Surrogate-model predictions

A complex of a tin dopant on a titanium site and a tantalum dopant on a titanium site (SnTi–TaTi) in anatase titanium dioxide was studied in surrogate HSE06 hybrid DFT, where its pairing energy (Sn_Ti (q = 0) + Ta_Ti (q = +1) ⇌ (Sn_Ti-Ta_Ti) (q = +1), positive means attraction) equals -0.04 eV.
Within estimated HSE06 hybrid DFT, diffusion of interstitial cobalt in gallium nitride (GaN) (space group P63mc, No. 186) (wurtzite, 3+ charge state) is found to have a migration barrier of 1.87 eV.
Within ML-estimated HSE06 hybrid DFT, a complex of a fluorine dopant on an oxygen site and a rhenium dopant on a lanthanum site (FO–ReLa) in hexagonal lanthanum oxide (space group P-3m1, No. 164) is found to have a pairing energy (F_O (q = +1) + Re_La (q = +3) ⇌ (F_O-Re_La) (q = +4), positive means attraction) of -0.1 eV.
A complex of a selenium dopant on an oxygen site and a fluorine interstitial defect (Se_O–F_i) in baddeleyite-type hafnium oxide was studied in surrogate HSE06 hybrid DFT, where its pairing energy (Se_O (q = +2) + F_i (q = -1) ⇌ (Se_O-F_i) (q = +1), positive means attraction) equals 1.8 eV.
Within estimated HSE06 hybrid DFT, a complex of a sodium dopant on a magnesium site and a vanadium interstitial defect in magnesium oxide (MgO) (space group Fm-3m, No. 225) is found to have a pairing energy (Na_Mg (q = -1) + vanadium_i (q = +3) ⇌ (Na_Mg-vanadium_i) (q = +2), positive means attraction) of 1.58 eV.
Within ML-HSE06 hybrid DFT, interstitial H next to interstitial N in wurtzite AlN (space group P63mc) (remark: shallow levels aren't counted) is found to have a (2-/4-) CTL above the VBM of 5.58 eV.
Within ML-estimated HSE06 hybrid DFT, a complex of a hafnium dopant on a carbon site and the carbon self-interstitial (Hf_C–C_i) in 4H-silicon carbide is found to have a pairing energy (Hf_C (q = 0) + C_i (q = +1) ⇌ (Hf_C-C_i) (q = +1), positive means attraction) of 1.58 eV.
Within ML-predicted HSE06 hybrid DFT, a complex of a barium dopant on a gallium site and a germanium dopant on a gallium site (BaGa–GeGa) in monoclinic gallium oxide is found to have a pairing energy (Ba_Ga (q = +1) + Ge_Ga (q = +1) ⇌ (Ba_Ga-Ge_Ga) (q = +2), positive means attraction) of -0.02 eV.